ML-r2SCAN with HSE06's shift gives a-HfSiTiPOx (Hf:Si:Ti:P = 66:14:11:9) (remark: a learned potential made the glass; this method failed a lab check) a predicted optical gap E_opt from Tauc extrapolation of 4.43 eV.